# Output of a DFT surrogate for known or invented materials

| crystal | symmetry | functional | remark | result |
|---|---|---|---|---|
| NiMoO4 | Cmcm | ML-r²SCAN+rVV10 | - | shear modulus 48.8 GPa |
| C18H18N4O4 | P-1 | ML-HSE06 | - | estimated VBM–CBM gap 3.34 eV |
| amorphous Si0.8Ga0.2O1.9 on Ga2AsSb | - | ML-r²SCAN with hybrid band edges | a learned potential made the glass; this method failed a lab check | conduction band step from the semiconductor to the insulator 3.17 eV |
| single-layer MoSi2N4 on a NbN(100) electrode | - | ML-r²SCAN+rVV10 with HSE06 band edges | this method failed a lab check | n-type SBH -0.15 eV |
| 2L-Ta4Co2PdTe12 | - | ML-r²SCAN+rVV10 | this method failed a lab check | separation work 0.349 J m-2 |
| SrGeO3–LaGaO3 heterointerface, pseudomorphic on LaScO3(001) | - | an ML model of a dielectric-dependent hybrid + spin-orbit coupling | this method failed a lab check | conduction band step from the first layer to the second layer 3.10 eV |
| silver containing dissolved fluorine at 600 kelvin | - | ML-r2SCAN | - | grain boundary segregation free energy -0.61 eV |
| In3RuSc3Sn2 | P-62m | ML-r2SCAN | - | plasma energy 2.00 eV |